Rb3AuSe2 (R-3c) was studied in ML-r²SCAN+rVV10, where its mean electron effective mass equals 0.4 m_e.